Rh (111)/Na2O (111) stack; ML-r2SCAN+rVV10 with HSE06 band edges; electron barrier 2.6 eV
Re(0001) on BeAl2O4(101) (olivine structure); ML-r2SCAN+rVV10 with HSE06 band edges; electron barrier 4.5 eV
Cu (111)/SnO2 (101) stack; ML-r2SCAN+rVV10 with HSE06 band edges; electron barrier 0.0 eV
Sb (0001)/ZnF2 (110) stack; ML-r2SCAN+rVV10 with HSE06 band edges; electron barrier 0.8 eV
CuZn (110)/ZnWO4 (010) stack; ML-r2SCAN+rVV10 with HSE06 band edges; electron barrier 0.7 eV
Sb (0001)/MgWO4 (−111) stack; ML-r2SCAN+rVV10 with HSE06 band edges; electron barrier 0.7 eV
CoAl(110) on TiO2(110) (rutile structure); ML-r2SCAN+rVV10 with HSE06 band edges; electron barrier 0.4 eV
In (101)/YF3 (001) stack; ML-r2SCAN+rVV10 with HSE06 band edges; electron barrier 3.9 eV
Cu (001)/Li2O (111) stack; ML-r2SCAN+rVV10 with HSE06 band edges; electron barrier 4.6 eV
Sr (001)/MgF2 (101) stack; ML-r2SCAN+rVV10 with HSE06 band edges; electron barrier 1.4 eV
Pt3Sn (111)/LiGaO2 (100) stack; ML-r2SCAN+rVV10 with HSE06 band edges; electron barrier 2.3 eV
Bi (0001)/CaTiO3 (001) stack; ML-r2SCAN+rVV10 with HSE06 band edges; electron barrier 0.7 eV
Ni(001) on Li3PO4(110) (lithiophosphate structure); ML-r2SCAN+rVV10 with HSE06 band edges; electron barrier 4.4 eV
Ir (111)/LiYF4 (101) stack; ML-r2SCAN+rVV10 with HSE06 band edges; electron barrier 5.0 eV
Bi (0001)/ZnGa2O4 (001) stack; ML-r2SCAN+rVV10 with HSE06 band edges; electron barrier 1.0 eV
Pd(001) on Al-ended LiAlO2(101) (γ-LiAlO2 structure); ML-r2SCAN+rVV10 with HSE06 band edges; electron barrier 3.7 eV